Machine-learning estimates for known or invented materials

We ran an ML model of the study of a defect (r2SCAN, against HSE06's band edges) on a nitrogen atom occupying an oxygen lattice site in Cd₄OS₃ (space group Pmn2₁, No. 31) (remark: further charges may be stable) and found that its defect formation energy for a midgap Fermi level, minimized over the allowed atomic chemical potentials is 3.12 eV.